A fitted model's guesses for possibly hypothetical materials:

Crystal, Symmetry, Case, Method, Remark, Result
TlBP2, I-42d, -, ML-r2SCAN meta-GGA, -, ΔHf 0.08 eV per atom
Li5La5In5Ni3Pd2, P1, -, ML-r2SCAN meta-GGA, -, ΔHf -0.50 eV per atom
(213)-oriented Li2EuGd2PbS6 surface, I4mm, -, ML-r2SCAN meta-GGA, -, workfunction 3.50 eV
Ti4Pt2C3, P-3m1, -, ML-r2SCAN meta-GGA, -, bulk modulus 228 GPa
(101)-oriented Fe14Si4Te5 surface, Cmmm, -, ML-r2SCAN+rVV10, -, surface energy γ 0.77 J/m²
Nb3SeBrCl6, P3m1, -, ML-r2SCAN+rVV10, -, effective mass of electrons 3.8 mₑ
Mg2Sn2HgBi2P2, Immm, (013) surface, ML-r2SCAN+rVV10, -, workfunction 4.20 eV
"K0.5Ag0.5NbO3/NaTaO3 heterojunction, coherently strained to (001)-oriented Ba0.5Pb0.5SnO3", -, -, an ML model of a dielectric-dependent hybrid + spin-orbit coupling, this method failed a lab check, band offset VBM(K0.5Ag0.5NbO3) − VBM(NaTaO3) 0.34 eV